A fitted model's guesses for possibly hypothetical materials

When the (111) surface of Al2SiO5 [No. 15] is calculated with ML-r²SCAN, the E_vac − E_VBM is 7.2 eV.

We ran ML-r²SCAN+rVV10 on the (21-31) surface of KRbCl2O8 [No. 146] and found that its E_vac − E_VBM is 7.4 eV.

We ran ML-r²SCAN on the (001) surface of K3ZnHP2O8 [C2/m] and found that its E_vac − E_VBM is 5.5 eV.

When the (131) surface of Sc4TeS5 [No. 12] is calculated with ML-r²SCAN+rVV10, the E_vac − E_VBM is 5.5 eV.

We ran ML-r²SCAN+rVV10 on the (011) surface of Re2PTe4I2 [No. 2] and found that its E_vac − E_VBM is 5.3 eV.

When the (120) surface of Cu7AuGa8O16 [No. 12] is calculated with ML-r²SCAN, the E_vac − E_VBM is 4.9 eV.

We ran ML-r²SCAN on the (010) surface of SrHgTa4O12 [Cmmm] and found that its E_vac − E_VBM is 6.9 eV.

When the (11-20) surface of Zn7Te6S [No. 160] is calculated with ML-r²SCAN, the E_vac − E_VBM is 5.5 eV.

We ran ML-r²SCAN on the (101) surface of Sr(BrO3)2 [No. 43] and found that its E_vac − E_VBM is 7.2 eV.

We ran ML-r²SCAN on the (010) surface of Zn2GaSbS4 [No. 31] and found that its E_vac − E_VBM is 5.7 eV.

When the (10-10) surface of Np7Sc7Co2Cl24 [No. 148] is calculated with ML-r²SCAN, the E_vac − E_VBM is 3.8 eV.

We ran ML-r²SCAN on the (131) surface of Rb5Sr15NbV3O24 [No. 12] and found that its E_vac − E_VBM is 1.6 eV.

We ran ML-r²SCAN on the (11-2) surface of Cd2CoMnSi2O10 [No. 2] and found that its E_vac − E_VBM is 6.7 eV.

We ran ML-r²SCAN on the (11-3) surface of Rb3LiPu2S6 [No. 12] and found that its E_vac − E_VBM is 4.3 eV.

We ran ML-r²SCAN on the (10-11) surface of SrCrTeO6 [No. 149] and found that its E_vac − E_VBM is 5.6 eV.

We ran ML-r²SCAN+U on the (02-21) surface of NiPdF6 [R-3] and found that its E_vac − E_VBM is 9.0 eV.

When the (11-20) surface of Ba3SO6 [No. 148] is calculated with ML-r²SCAN, the E_vac − E_VBM is 3.8 eV.

We ran ML-r²SCAN+U on the (100) surface of FeTaO4 [No. 60] and found that its E_vac − E_VBM is 7.6 eV.

We ran ML-r²SCAN+rVV10 on the (10-10) surface of CsGaTe2 [P63mc] and found that its E_vac − E_VBM is 3.9 eV.

We ran ML-r²SCAN on the (001) surface of CaTiO3 [No. 62] and found that its E_vac − E_VBM is 6.5 eV.

We ran ML-r²SCAN on the (312) surface of LiSi2N3 [No. 44] and found that its E_vac − E_VBM is 5.5 eV.

We ran ML-r²SCAN+D4 on the (116) surface of O [I41/acd] and found that its E_vac − E_VBM is 6.5 eV.

When the (010) surface of Li2PbSnIBrCl4 [P-1] is calculated with ML-r²SCAN+rVV10, the E_vac − E_VBM is 6.5 eV.

When the (100) surface of CaSnN2 [No. 33] is calculated with ML-LDA, the E_vac − E_VBM is 3.8 eV.

When the (100) surface of LaPO4 [No. 82] is calculated with ML-r²SCAN+rVV10, the E_vac − E_VBM is 7.4 eV.

We ran ML-r²SCAN on the (111) surface of Na2GeO3 [No. 53] and found that its E_vac − E_VBM is 5.0 eV.

We ran ML-r²SCAN on the (111) surface of GdW2O6N [No. 205] and found that its E_vac − E_VBM is 7.2 eV.

When the (010) surface of Ca3Al2SnTeS6 [No. 30] is calculated with ML-r²SCAN+rVV10, the E_vac − E_VBM is 5.3 eV.

When the (100) surface of Na3SiO4 [No. 1] is calculated with ML-r²SCAN, the E_vac − E_VBM is 4.4 eV.

We ran ML-r²SCAN+rVV10 on the (11-20) surface of Ga2Al3BiSb4 [R3m] and found that its E_vac − E_VBM is 4.8 eV.

We ran ML-r²SCAN+rVV10 on the (010) surface of KNaCuP2O7 [No. 14] and found that its E_vac − E_VBM is 5.9 eV.

We ran ML-r²SCAN on the (100) surface of Na3Ge3Te4Se [No. 14] and found that its E_vac − E_VBM is 4.6 eV.